Approximate values from a learned model for possibly hypothetical materials (not simulated directly):

the (0001) DyIr4Cd4 surface in No. 194 was studied in ML-RPBE, where its DFT (RPBE) adsorption energy for C* equals 3.11 eV.
the (111) Al4Ga6Cu5Ag5 surface in No. 225 was studied in ML-RPBE, where its DFT (RPBE) adsorption energy for N* equals 0.18 eV.
Within ML-BEEF-vdW, on RPBE's structures, the (110) NbIrCu2 surface in No. 216 is found to have an E_ads(H) from BEEF-vdW of -0.53 eV.
the (111) Mg3SrSe4 surface in No. 31 was studied in ML-RPBE, where its DFT (RPBE) adsorption energy for N* equals 1.81 eV.
the (110) In2Cu2CO4 surface in No. 2 was studied in ML-RPBE, where its DFT (RPBE) adsorption energy for Cl* equals -0.48 eV.
Within ML-r²SCAN, the (10-11) surface plane of PtBi (platinum monobismuthide) in No. 194 is found to have a sulfur adsorption energy calculated with the r²SCAN functional of -0.32 eV.
the (110) Hf2TcB2 surface in No. 127 was studied in ML-r²SCAN, where its hydrogen adsorption energy calculated with the r²SCAN functional equals -1.27 eV.
Within an ML model of the study of adsorption in HSE06 (starting from r²SCAN's structures), the (112) Nd3Zn6IrAu6 surface in No. 129 is found to have a HSE06 adsorption energy of HCOO of -2.61 eV.
Within an ML model of the study of adsorption in HSE06+D4 (starting from r²SCAN's structures), the (100) Y2Rh3Ge2 surface in No. 199 is found to have a CO adsorption energy (HSE06+D4) of -2.38 eV.
the (101) AgIn5Te8 surface in No. 5 was studied in an ML model of the study of adsorption in HSE06 (starting from r²SCAN's structures), where its HSE06 adsorption energy of CO equals -0.33 eV.
Within an ML model of the study of adsorption in HSE06+D4 (starting from r²SCAN's structures), the (121) Hf4CrN4 surface in No. 87 is found to have an energy of adsorption of chlorine from D4-corrected HSE06 of -2.65 eV.
Within an ML model of the study of adsorption in HSE06 (starting from r²SCAN's structures), the (121) surface plane of Nb2O5 (diniobium pentoxide) in No. 87 is found to have a HSE06 adsorption energy of H of 0.14 eV.
Within ML-RPBE, the (121) Cu4Ga surface in No. 87 is found to have an adsorption energy of CO calculated with the RPBE functional of -0.48 eV.
The (010) surface of TaFeCo in Cmcm was studied in ML-RPBE, where its adsorption energy of CO calculated with the RPBE functional equals -1.79 eV.
Within ML-BEEF-vdW, on RPBE's structures, the (001) Hf2Ti3C4 surface in No. 12 is found to have an E_ads(Cl) from BEEF-vdW of -3.13 eV.
the (11-20) Y3NiIn5 surface in No. 189 was studied in an ML model of the study of adsorption in HSE06 (starting from r²SCAN's structures), where its HSE06 adsorption energy of S equals -2.67 eV.
Within an ML model of the study of adsorption in HSE06+D4 (starting from r²SCAN's structures), the (10-10) surface of Al2Mo3Ni in P63/mmc is found to have a H2O adsorption energy (HSE06+D4) of -0.83 eV.
Within ML-r²SCAN, the (110) Hf5Pa3Ta8Sb4N6 surface in No. 82 is found to have an adsorption energy of OH calculated with the r²SCAN functional of -2.38 eV.
the (011) Fe3Ru3B2 surface in No. 4 was studied in ML-RPBE, where its DFT (RPBE) adsorption energy for O* equals -0.62 eV.
the (011) Ca12Mg2ZrAs8Te4 surface in No. 3 was studied in an ML model of the study of adsorption in HSE06 (starting from r²SCAN's structures), where its HSE06 adsorption energy of OH equals -0.94 eV.
the (110) SrLaMnSnO6 surface in No. 1 was studied in ML-RPBE, where its adsorption energy of OH calculated with the RPBE functional equals -0.15 eV.
the (041) Mg5Au2Hg surface in No. 55 was studied in ML-RPBE, where its adsorption energy of CO calculated with the RPBE functional equals -0.24 eV.
Within ML-RPBE, the (10-11) surface of YV6Sn4Ge2 in P6/mmm is found to have a DFT (RPBE) adsorption energy for N* of -1.59 eV.
Within an ML model of the study of adsorption in HSE06 (starting from r²SCAN's structures), the (10-14) Y2TeSe surface in No. 166 is found to have a HSE06 adsorption energy of OH of -1.52 eV.
Within ML-RPBE, the (10-11) V4InGaN2 surface in No. 187 is found to have a DFT (RPBE) adsorption energy for O* of -1.48 eV.
The (14-50) surface of La2RuCu2 in R-3 was studied in ML-r²SCAN, where its fluorine adsorption energy calculated with the r²SCAN functional equals -2.73 eV.
The (101) surface of NaCuO2 in Pnma was studied in an ML model of the study of adsorption in HSE06 (starting from r²SCAN's structures), where its HSE06 adsorption energy of CO equals -0.40 eV.
Within an ML model of the study of adsorption in HSE06 (starting from r²SCAN's structures), the (311) Mo3S4 surface in No. 12 is found to have a HSE06 adsorption energy of H2O of -0.58 eV.
the (001) Y23Te32 surface in No. 1 was studied in an ML model of the study of adsorption in HSE06+D4 (starting from r²SCAN's structures), where its energy of adsorption of hydrogen from D4-corrected HSE06 equals -0.42 eV.
Within ML-r²SCAN, the (103) CoPd3Zn4 surface in No. 123 is found to have an adsorption energy of CO calculated with the r²SCAN functional of -1.68 eV.
the (001) Rh4GeC surface in No. 62 was studied in ML-r²SCAN, where its hydrogen adsorption energy calculated with the r²SCAN functional equals -0.56 eV.
Within ML-RPBE, the (0001) surface of U4Sb2O9 in P-3c1 is found to have an adsorption energy of CH3 calculated with the RPBE functional of 0.81 eV.